Output of a DFT surrogate:

Mn2Ni2SbTe (F-43m)
functional: ML-r2SCAN
spontaneous magnetization: 0.987 T

RbNiCr2O8 (P-3)
functional: ML-r2SCAN+U
spontaneous magnetization: 0.070 T

monoclinic Ce2 In3 Mg1 S6 (C2/m, No. 12)
functional: ML-r2SCAN+rVV10
spontaneous magnetization: 0.045 T

orthorhombic Cu1 Pd11 Tl12 (Fmmm, No. 69)
functional: ML-r2SCAN
spontaneous magnetization: 0.019 T

MgZr4ZnRu2Pt3 (Amm2)
functional: ML-r2SCAN
spontaneous magnetization: 0.029 T

hexagonal Cu2 La13 Pd2 Sr13 (P-6m2, No. 187)
functional: ML-r2SCAN
spontaneous magnetization: 0.013 T

rhombohedral Co1 Ir2 Ni1 O6 (R3, No. 146)
functional: ML-r2SCAN+U
spontaneous magnetization: 0.280 T

monoclinic Cu3 Fe1 Mg2 O12 Sr2 (Pm, No. 6)
functional: ML-r2SCAN+U
spontaneous magnetization: 0.107 T

monoclinic Al1 Cr4 N6 Ta3 (P2$_1$/m, No. 11)
functional: ML-r2SCAN
spontaneous magnetization: 0.006 T

Hg8Cd7VTe8S8 (P1)
functional: ML-r2SCAN+rVV10
spontaneous magnetization: 0.025 T

orthorhombic Cu4 La1 Sr1 (Immm, No. 71)
functional: ML-r2SCAN
spontaneous magnetization: 0.021 T

Eu2GeB2O8 (Pbcn)
functional: ML-r2SCAN
spontaneous magnetization: 0.949 T